Estimates, from a fitted model

For each compound: ML-estimated thermal conductivity κ [W/m·K]; ML-estimated Debye temperature θ_D [kelvin]
Li2HfSO6 (R3, rhombohedral): 2.86 492
Na6O6RbTa (R-3m, rhombohedral): 1.51 377
ZnSnP0.82As1.18: 3.04 306
CuSe1.84S0.16: 9.5 236
NaSeF5 (Pnma, orthorhombic): 0.99 237
Ag5AlS4: 0.325 182
Pd3Si2Te6: 7.1 159
MgSnAs2: 5.6 265